Surrogate-model predictions

Within ML-estimated DFT-HSE06, a Ti atom occupying a Hf lattice site next to a Sn atom occupying a Hf lattice site (TiHf–SnHf) in o-hafnium oxide (Pca21, orthorhombic) is found to have a binding energy (positive if they attract) (Sn_Hf(0) + Ti_Hf(0) → Sn_Hf–Ti_Hf(0)) of 0.11 eV.
Mg on Al's site next to interstitial vanadium (V, which isn't a vacancy) in α-Al2O3 (R-3c) was studied in ML-DFT-HSE06, where its binding energy (positive if they attract) (Mg_Al(-1) + vanadium_i(+1) → Mg_Al–vanadium_i(0)) equals 0.68 eV.
A Zn interstitial next to a Sb atom occupying a Zn lattice site (Zn(i)–Sb(Zn)) in wurtzite zinc oxide (P63mc, hexagonal) was studied in surrogate DFT-HSE06, where its binding energy (positive if they attract) (between neutral defects) equals 0.16 eV.
Within ML-estimated DFT-HSE06, C on Si's site next to interstitial Ni in 4H-SiC (P63mc) is found to have a binding energy (positive if they attract) (C_Si(0) + Ni_i(+1) → C_Si–Ni_i(+1)) of 1.16 eV.
Within ML-predicted DFT-HSE06, an interstitial Ni atom next to an interstitial Fe atom (Ni(i)–Fe(i)) in diamond cubic silicon (Fd-3m, cubic) is found to have a binding energy (positive if they attract) (Fermi level at mid-gap) of 0.18 eV.
An interstitial O atom next to Sc at a substitutional site (O(i)–Sc(C)) in diamond (carbon) was studied in surrogate DFT-HSE06, where its binding energy (positive if they attract) (Fermi level at mid-gap) equals 1.68 eV.
An interstitial Li atom next to a vacancy on the N sublattice (Li(i)–V(N)) in wurtzite gallium nitride was studied in surrogate DFT-HSE06, where its binding energy (positive if they attract) (v_N(-1) + Li_i(+1) → v_N–Li_i(0)) equals 1.29 eV.
Within ML-estimated DFT-HSE06, a Sc atom occupying an In lattice site next to a Ni atom occupying an In lattice site (ScIn–NiIn) in bixbyite indium oxide (Ia-3, cubic) is found to have a binding energy (positive if they attract) (between neutral defects) of 0.07 eV.
Ta on Al's site next to interstitial Na in wurtzite AlN (P63mc) was studied in ML-predicted DFT-HSE06, where its binding energy (positive if they attract) (Ta_Al(0) + Na_i(+1) → Ta_Al–Na_i(+1)) equals 0.49 eV.
An In atom occupying a Zr lattice site next to a F atom occupying an O lattice site (InZr–FO) in m-zirconia was studied in ML-DFT-HSE06, where its binding energy (positive if they attract) (between neutral defects) equals 4.96 eV.